Throughout this document, values are a machine-learned model's estimates of what the named functional would produce, not calculations or measurements. Some random noise has been added.

If ML-estimated r2SCAN is used for substitutional In at the interface that Si(111) forms with TiN (remark: an idealized interface), the resulting dopant segregation energy (best interface site relative to the semiconductor interior, negative if the interface is preferred) is about -1.6 eV.
With exchange and correlation described by ML-estimated r2SCAN, the interfacial dopant segregation energy for interstitial Al at the boundary between Si(001) and a film of ZrGe (remark: an idealized interface) is -3.6 eV.
We consider Li at an interstitial site at the YIn3 (relaxed from COD 1539399)/Si(001) interface (remark: an idealized interface), for which the ML-estimated r2SCAN segregation energy (final minus initial energy as the dopant leaves the semiconductor interior for the best interface site) is -0.69 eV.
When the Na interstitial in the interfacial region of ScSb (relaxed from COD 1527139)/Si(001) (remark: an idealized interface) is treated with ML-estimated r2SCAN, the segregation energy (best interface site versus semiconductor bulk, negative values favour pile-up) is -1.6 eV.
With the ML-estimated r2SCAN functional, the energy of segregation (dopant at the optimal interface site minus dopant in the semiconductor) for a single Ru interstitial where MgGa2 meets Si(111) (remark: an idealized interface) works out to -2.2 eV.
Question: For an interstitial Mn atom at the amorphous Ti0.8Zr0.2O2/Ge(001) interface (remark: an idealized interface; a learned potential made the glass), what is the solute segregation energy (energy with the dopant at its preferred interface site less that with it in the semiconductor) in ML-estimated r2SCAN? Answer: -1.20 eV.
ML-estimated r2SCAN predicts the segregation energy (dopant energy at the best interface site minus that inside the semiconductor) for the Ag interstitial in the interfacial region of VSi2 (CrSi2 type)/Ge(001) (remark: an idealized interface) to be -2.83 eV.
Result for one In atom in place of a host Si atom at the interface of Si(001) with an overlayer of ScRh3 (relaxed from COD 2310176) (remark: an idealized interface), ML-estimated r2SCAN level, interfacial dopant segregation energy: about -1.3 eV.
Here the interfacial dopant segregation energy for a substitutional Mg atom at the interface of Cr3Ga on Si(110) (remark: an idealized interface) is given by ML-estimated r2SCAN as about -2.82 eV.
In the ML-estimated r2SCAN description of a single Au interstitial at the interface that Si(001) forms with Ti (remark: an idealized interface), the interfacial segregation energy is about -2.7 eV.
The dopant segregation energy obtained with ML-estimated r2SCAN for C on a host lattice site at the plane of contact between HfSi2 and Ge(110) (remark: an idealized interface) is about -1.1 eV.
In ML-estimated r2SCAN, the bulk-to-interface segregation energy associated with the La5Si3/Si(001) interface with the Sc interstitial (remark: an idealized interface) is -1.70 eV.
